# A fitted model's guesses for real and hypothetical materials (not simulated directly)

ML-r²SCAN with HSE06 band edges run on MgBe2Se3 (magnesium beryllium selenide) [Fdd2, no. 43], Mg self-interstitial (remark: further charges may be stable) finished: (1+/0) CTL above the VBM = 3.0 eV
ML-r²SCAN and r²SCAN+rVV10 run on C8H16I2N8Zn [C2/m, no. 12] finished: electronic part of the relative permittivity (ε_el) = 2.8
ML-r2SCAN run on YAg–a-HfO2 interface (remark: a learned potential made the glass) finished: rigid work of separation = 3.2 J m-2
ML-r2SCAN run on LaZrSe (lanthanum zirconium selenide) [P21/m, no. 11] finished: bulk modulus B_0 = 70 GPa
ML-r2SCAN run on BiSi3Zr5 [P63/mcm, no. 193] finished: bulk modulus B_0 = 127 GPa
ML-r2SCAN run on PdPt2P6 [Pnnm] finished: direction-averaged coefficient of linear thermal expansion (CLTE) at 300 K = 6 ppm/K
ML-r2SCAN run on CaO6P2 [C2/c, no. 15] finished: m_e* = 0.6 mₑ
ML-r2SCAN run on amorphous Al48Sb27Sr25 oxide (remark: a learned potential made the glass) finished: static dielectric constant = 11
ML-r²SCAN+rVV10 run on Ba2Ca2SSb2 [I4/mmm, no. 139], (110) facet finished: valence band maximum below the vacuum level = 2.9 eV
ML-r²SCAN+rVV10 with HSE06 band edges run on germanium nitride (10-10) on an aluminum niobate (001) substrate finished: band offset VBM(Ge3N4) − VBM(AlNbO4) = 2.2 eV
ML-r2SCAN run on CaLaGe12Rh8 [I-42m] finished: predicted band gap E_g = 0.0 eV
ML-r2SCAN run on amorphous SiO2/HfO2 with an oxide layer of 75% Ho and 25% Nb (remark: a learned potential made the glass; this method failed a lab check; the HfO2 is largely crystalline) finished: shift in threshold voltage = -0.23 V